Estimated by a model fitted to DFT

## Fm-3m SrCl2(110) on top of P3121 GeO2(10-11)
ML-predicted r2SCAN+rVV10 results
work of separation (WoS): 1 J/m^2

## Fm-3m Ag(110) on top of Pm-3m Pd3Sn(111)
ML-predicted r2SCAN+rVV10 results
work of separation (WoS): 2.2 J/m^2